Surrogate-model predictions

Within estimated r2SCAN+rVV10, Rh(001) deposited on orthorhombic perovskite-type LaInO3(010) (remark: this method failed a lab check: a work of adhesion's change between two substrates) is found to have a work of separation of 2.41 J/m².
Within estimated r2SCAN+rVV10, orthorhombic KAs(001) grown on cubic Li2AgSb(100) is found to have a work of separation of 0.73 J/m².
R-3c LaAlO3(11-20) on Fm-3m Mg2Si(110) was studied in estimated r2SCAN+rVV10, where its work of separation equals 1.69 J/m².
Within estimated r2SCAN+rVV10, hexagonal Hf2S(0001) grown on tetragonal Hf2Ge(101) is found to have a work of separation of 3.3 J/m².
P-3m1 Sb2Te(0001) on P63/mmc Li3P(10-10) was studied in estimated r2SCAN+rVV10 (remark: this method failed a lab check: work of separation), where its work of separation equals 0.39 J/m².
Within estimated r2SCAN+rVV10, tetragonal MoO2(100) grown on hexagonal MnTe(0001) (remark: this method failed a lab check: work of separation) is found to have a work of separation of 0.52 J/m².
Within estimated r2SCAN+rVV10, rhombohedral InSe(0001) grown on monoclinic ZnSiO3(100) is found to have a work of separation of 0.43 J/m².
Within estimated r2SCAN+rVV10, orthorhombic Ni2Si(101) grown on tetragonal Pt2Si(112) is found to have a work of separation of 3.25 J/m².
tetragonal V3S(110) grown on monoclinic ZrMo2O8(001) was studied in estimated r2SCAN+rVV10 (remark: this method failed a lab check: work of separation), where its work of separation equals 2.3 J/m².
rhombohedral TiNb3O6(10-11) grown on monoclinic AlNbO4(110) was studied in estimated r2SCAN+rVV10, where its work of separation equals 2.66 J/m².
Pm-3m NbIr3(110) on Ibam Ba2ZnAs2(010) was studied in estimated r2SCAN+rVV10 (remark: this method failed a lab check: work of separation), where its work of separation equals 2.16 J/m².
Within estimated r2SCAN+rVV10, hexagonal Ti3AlC2(0001) grown on cubic AlP(110) (remark: this method failed a lab check: work of separation) is found to have a work of separation of 2.98 J/m².